Surrogate-model predictions

At the estimated r2SCAN meta-GGA level, migration of the iron interstitial in α-quartz silica (space group P3221, No. 154) (q=+3) shows a migration barrier of 0.24 eV.
According to surrogate r2SCAN meta-GGA, migration of the sulfur interstitial in rhombohedral lithium tantalate (space group R3c, No. 161) (q=0) has a migration barrier of 0.76 eV.
At the ML-estimated HSE06 hybrid DFT level, migration of the niobium interstitial in zircon-type hafnium silicate (space group I41/amd, No. 141) (q=+2) shows a migration barrier of 0.54 eV.
At the ML-predicted HSE06 hybrid DFT level, migration of the lutetium interstitial in diamond-cubic carbon (space group Fd-3m, No. 227) (q=+3) shows a migration barrier of 2.73 eV.
At the ML-estimated r2SCAN meta-GGA level, migration of the chlorine interstitial in diamond-cubic germanium (space group Fd-3m, No. 227) (q=-1) shows a migration barrier of 1.17 eV.
At the surrogate r2SCAN meta-GGA level, migration of the beryllium interstitial in zinc-blende aluminum arsenide (space group F-43m, No. 216) (q=0) shows a migration barrier of 0.71 eV.
At the ML-estimated r2SCAN meta-GGA level, V_Mo-mediated I_Mo diffusion in bcc molybdenum (space group Im-3m, No. 229) shows a migration barrier of 1.64 eV.
At the surrogate r2SCAN meta-GGA level, migration of the lutetium interstitial in bulk 2H-tungsten disulfide (space group P63/mmc, No. 194) (q=+3) shows a migration barrier of 1.53 eV.